Machine-learning estimates, not calculations

monoclinic HfO2 in P21/c, Ba replacing a Hf atom paired with P in place of one O atom by ML-estimated HSE06 → complex binding energy for total charge -1 1.73 eV